Estimated by a model fitted to DFT

A S–Na defect pair (S_Si–Na_i) in diamond cubic Si (Fd-3m) was studied in ML-predicted DFT-HSE06 (remark: shallow levels aren't counted), where its (+1/0) thermodynamic transition level below the conduction band edge equals 0.1 eV.